Surrogate-model predictions.

Formula; Functional; Remark; Effective work function (EWF) [eV]
Pb3Ba deposited on a-ZrO2, with 2 O/nm² at the interface; ML-r2SCAN; "a learned potential made the glass; this method failed a lab check"; 3.9